Rough figures, taken from calculations and perturbed at random.

Entry for substitutional Se on the As site at the In$_{0.5}$Al$_{0.5}$As/In$_{0.5}$Ga$_{0.5}$As(001) interface (1.44×10¹⁴ per cm²): approximate HSE06 E$_{rel}$ (As site, In$_{0.5}$Al$_{0.5}$As interior, main interface site = 0) = about 0.09 eV.
For C substituting for Ge or Si at the interface between Si$_{0.5}$Ge$_{0.5}$ and the Ge(001) substrate (1.55×10¹⁴ per cm²) (remark: the alloy is an ordered stand-in), approximate r2SCAN gives the E$_{rel}$ (Ge site, Si$_{0.5}$Ge$_{0.5}$ interior, main interface site = 0) as -0.01 eV.
The approximate r2SCAN value of the E$_{rel}$ (Al site, Al$_{0.25}$Ga$_{0.75}$As interior, main interface site = 0) for a substitutional Zn impurity (Al or Ga site) at the Al$_{0.25}$Ga$_{0.75}$As/GaAs(001) interface (1.56×10¹⁴ per cm²) is about 0.06 eV.
For reference, the approximate r2SCAN energy of the As-site substitutional defect in the first atomic layer on the In$_{0.25}$Ga$_{0.75}$As side, relative to the primary interface site for substitutional C on the As site at the In$_{0.25}$Ga$_{0.75}$As/GaAs(001) interface (1.56×10¹⁴ per cm²) is 0.02 eV.
If approximate r2SCAN is used for Bi in place of As or P at the interface of In0.5Al0.5As on InP(001) (1.43×10¹⁴ per cm²), the resulting relative energy for P-site substitution in the fourth InP atomic layer (main interface site = 0) is about 0.03 eV.
When substitutional C on the As site at the In$_{0.25}$Ga$_{0.75}$As/GaAs(001) interface (1.56×10¹⁴ per cm²) is treated with approximate r2SCAN, the energy with respect to the principal interfacial site when replacing As in the eighth atomic plane of GaAs is 0.07 eV.
Based on approximate r2SCAN, the relative energy for Ga-site substitution in the fourth In$_{0.5}$Ga$_{0.5}$P atomic layer (main interface site = 0) for B substituting for Al, Ga or In at the In$_{0.5}$Al$_{0.5}$P/In$_{0.5}$Ga$_{0.5}$P(001) interface (1.55×10¹⁴ per cm²) is estimated at about 0.03 eV.
In the case of substitutional In on Ge or Si sites at the Ge/Si(111) interface (1.95×10¹⁴ per cm²), the site energy when replacing a host atom in the second germanium atomic layer, with the main interface site taken as zero from approximate r2SCAN is -0.04 eV.
